{"compound": "CdScF5", "space_group": "#63", "system": "Sc_Cd–Cd_Sc double antisite, charge: 0", "method": "ML-r²SCAN+U", "energy cost of swapping two nearby atoms [eV]": 0.52}
{"compound": "Ni2CdIn", "space_group": "#225", "system": "Ni_In–In_Ni double antisite, charge: 0", "method": "ML-r2SCAN meta-GGA", "energy cost of swapping two nearby atoms [eV]": 1.15}
{"compound": "ordered Al0.5In1.5Ge3N6", "space_group": "#72", "system": "Al_In–In_Al double antisite, charge: 0", "method": "ML-r2SCAN meta-GGA", "energy cost of swapping two nearby atoms [eV]": 0.03}
{"compound": "Pd3Pt3GeSb2", "space_group": "P-62m", "system": "Pd and Ge on each other's sites, charge: 0", "method": "ML-r2SCAN meta-GGA", "energy cost of swapping two nearby atoms [eV]": 1.30}
{"compound": "SnGeS3", "space_group": "#14", "system": "Ge_Sn–Sn_Ge double antisite, charge: 0", "method": "ML-r²SCAN+rVV10", "energy cost of swapping two nearby atoms [eV]": 1.32}
{"compound": "LaY2B6", "space_group": "#166", "system": "Y_La–La_Y double antisite, charge: 0", "method": "ML-r2SCAN meta-GGA", "energy cost of swapping two nearby atoms [eV]": -0.18}
{"compound": "CuZnGaS3", "space_group": "#4", "system": "Zn_Ga–Ga_Zn double antisite, charge: 0", "method": "ML-r²SCAN+rVV10", "energy cost of swapping two nearby atoms [eV]": 0.40}
{"compound": "CuP2", "space_group": "#14", "system": "Cu_P–P_Cu double antisite, charge: 0", "method": "ML-r2SCAN meta-GGA", "energy cost of swapping two nearby atoms [eV]": 2.55}
{"compound": "ordered Mg0.5Cd0.5Fe2SnAs3P3", "space_group": "#2", "system": "Cd_Mg–Mg_Cd double antisite, charge: 0", "method": "ML-r2SCAN meta-GGA", "energy cost of swapping two nearby atoms [eV]": 0.21}
{"compound": "BaNi2Ir", "space_group": "#166", "system": "Ni_Ir–Ir_Ni double antisite, charge: 0", "method": "ML-r2SCAN meta-GGA", "energy cost of swapping two nearby atoms [eV]": 0.32}
{"compound": "Hf6NiSn2", "space_group": "#189", "system": "Sn_Ni–Ni_Sn double antisite, charge: 0", "method": "ML-r2SCAN meta-GGA", "energy cost of swapping two nearby atoms [eV]": 1.87}
{"compound": "Hf2Rh9Sn", "space_group": "#123", "system": "Hf_Rh–Rh_Hf double antisite, charge: 0", "method": "ML-r2SCAN meta-GGA", "energy cost of swapping two nearby atoms [eV]": 1.51}
{"compound": "Nb8MoC9", "space_group": "#162", "system": "Mo_Nb–Nb_Mo double antisite, charge: 0", "method": "ML-r2SCAN meta-GGA", "energy cost of swapping two nearby atoms [eV]": -0.07}
{"compound": "Ca7Ta3Se3O21", "space_group": "#176", "system": "Ta_Ca–Ca_Ta double antisite, charge: 0", "method": "ML-r2SCAN meta-GGA", "energy cost of swapping two nearby atoms [eV]": 2.77}
{"compound": "UCrCo4", "space_group": "#55", "system": "Co_Cr–Cr_Co double antisite, charge: 0", "method": "ML-r2SCAN meta-GGA", "energy cost of swapping two nearby atoms [eV]": 0.00}
{"compound": "RaSr4CoSi2MoO13", "space_group": "#2", "system": "Ra_Sr–Sr_Ra double antisite, charge: 0", "method": "ML-r2SCAN meta-GGA", "energy cost of swapping two nearby atoms [eV]": 0.23}